Surrogate-model predictions

| compound | method | W$_{sep}$ [J/m²] |
|---|---|---|
| Pm-3m YPt3(110) on Imma BaAg2(011) | ML-r2SCAN+rVV10 | 2.7 |
| PdCoO$_{2}$(0001)/Re(10$\bar{1}$1) | ML-r2SCAN+rVV10 | 6.1 |